Surrogate-model predictions

Q: What does ML-r2SCAN+rVV10 give for tetragonal W5Si3(100) on top of cubic CoSi(100)?
A: The work of separation W_sep is 2.98 J/m².

Task: estimate the ML-r2SCAN+rVV10 result for Ir(111) on a TiO2-terminated BaTiO3(001) substrate (remark: this method failed a lab check: a work of adhesion's change between two substrates).
Answer: work of separation W_sep 1.71 J/m²

Q: What does ML-r2SCAN+rVV10 give for Al(001) on a Mo2C(101) substrate (remark: this method has passed no lab check, and failed one on pairs that react)?
A: The work of separation W_sep is 3.74 J/m².

Task: estimate the ML-r2SCAN+rVV10 result for fcc Rh(100) on top of B2 YAg(100).
Answer: work of separation W_sep 4.62 J/m²

Task: estimate the ML-r2SCAN+rVV10 result for Pt(111) on Si-ended V3Si(111) (A15 structure) (remark: this method has passed no lab check, and failed one on pairs that react).
Answer: work of separation W_sep 4.97 J/m²

Q: What does ML-r2SCAN+rVV10 give for hexagonal ZnS(10-10) [4H polytype] on top of c-BN(110)?
A: The work of separation W_sep is 0.47 J/m².

Task: estimate the ML-r2SCAN+rVV10 result for tetragonal CuAlS2(110) on top of tetragonal ZrO2(100).
Answer: work of separation W_sep 1.74 J/m²

Q: What does ML-r2SCAN+rVV10 give for rhombohedral Bi(01-12) on top of trirutile ZnSb2O6(100) (remark: this method failed a lab check: work of separation)?
A: The work of separation W_sep is 0.75 J/m².

Q: What does ML-r2SCAN+rVV10 give for tetragonal RbAlF4(111) on top of orthorhombic K2S3(010)?
A: The work of separation W_sep is 0.68 J/m².

Q: What does ML-r2SCAN+rVV10 give for Mn5Si3-type Y5Si3(10-10) on top of hexagonal Be(10-10)?
A: The work of separation W_sep is 2.84 J/m².

Task: estimate the ML-r2SCAN+rVV10 result for orthorhombic CuTe(001) on top of cubic Ca(111).
Answer: work of separation W_sep 1.72 J/m²

Task: estimate the ML-r2SCAN+rVV10 result for monoclinic NbTe2(20-1) on top of cubic AuZn(100).
Answer: work of separation W_sep 1.2 J/m²